Approximate values from a learned model for known or invented materials (not calculations).

Crystal; Symmetry; Case; Theory; Remark; Result
Al2SnSe; I-42d; -; ML-HSE06 hybrid DFT; -; predicted Eg 1.4 eV
Nb3Ir/AlGaN2(10-10) metal-semiconductor junction; -; -; ML-r2SCAN with HSE06 band edges; this method failed a lab check; Ec − EF at the interface 1.7 eV
ZrO2-La2O3-HfO2 glass (21.2 mol% La2O3 and 14.5 mol% HfO2, balance ZrO2); -; -; ML-r2SCAN with HSE06's shift; "a learned potential made the glass; this method failed a lab check"; predicted Tauc band gap 5.2 eV
InAl3N4; Cm; In on Al's site, in the growth that favours it most; ML-r2SCAN with HSE06 band edges; further charges may be stable; formation energy ΔEf with the Fermi level at the center of the bandgap 0.4 eV
Se76Si24 glass; -; -; an ML model of a learned potential; -; mass density (ρ) 3.3 g/cm^3
N1 Y1; Fm-3m, No. 225; H_i; ML-r2SCAN with HSE06 band edges; further charges may be stable; donor level (1+/0) above Ev 1.1 eV
B3 Bi1 Hf2; I4/mmm, No. 139; -; ML-r2SCAN meta-GGA; -; shear modulus G 45 GPa
KZnF3(100) on Na2HgO2(110); -; -; ML-r2SCAN+rVV10; this method failed a lab check; separation work 1.0 J m-2
non-crystalline Mg36Zr31Ta22Ti11; -; -; ML-r2SCAN meta-GGA; "a learned potential made the glass; the modulus is about 15% above a fully relaxed glass's"; Young's modulus 69 GPa
As2 Be3 Ni4 O12(1 0 0); C2/c, No. 15; -; ML-r2SCAN+U; -; surface formation energy 1.2 J m-2
Dy2 La4 S5 Si1(3 1 0); Cmcm, No. 63; -; ML-r2SCAN meta-GGA; -; vacuum work function 2.5 eV
1L-BiOCl on a Zn(0001) electrode; -; -; ML-r2SCAN+rVV10 with HSE06 band edges; this method failed a lab check; Ec − EF at the interface -0.2 eV